These calculated values have been blurred a little, so none is exact

According to approximate HSE, Ga(i) diffusion in AlN (1+ charge state) has a 2D migration barrier in the (0 0 1) plane of 0.13 eV.

According to approximate HSE, Ag migration by the interstitial mechanism in Y3Al5O12 (Ia-3d) (garnet, charge +1) has a migration barrier for 3D diffusion of 0.82 eV.

At the approximate HSE level, the complex formed by hydrogen in an interstitial position and a vacancy on the aluminum sublattice (H(i)–V(Al)) in corundum (Al2O3) (remark: the host may rearrange around v_Al–H_i(+1); v_Al can rearrange into a lower defect) shows an association energy for V(Al)[0] + H(i)[+] ⇌ (V(Al)-H(i))[+] (positive = bound) of 2.12 eV.

According to approximate r²SCAN, the zirconium–vacancy pair moving on the rhodium sublattice in Rh has a migration barrier for 3D diffusion of 2.18 eV.